Machine-learning estimates, not calculations

CaZnF4(001) (I4_1/a) deposited on HfO2(100) (Pca2_1) was studied in estimated r²SCAN+rVV10, where its work of separation equals 2.3 J/m².
Within estimated r²SCAN+rVV10, Re(0001) deposited on LaInO3(100) (orthorhombic perovskite type) (remark: this method failed a lab check: a work of adhesion's change between two substrates) is found to have a work of separation of 2.1 J/m².
Within estimated r²SCAN+rVV10, YGe(010) (Cmcm) deposited on ThNi2(10-10) (P6/mmm) is found to have a work of separation of 4 J/m².
P4/mmm NbIr(101) on Fm-3m NaBr(100) was studied in estimated r²SCAN+rVV10 (remark: this method failed a lab check: work of separation), where its work of separation equals 0.6 J/m².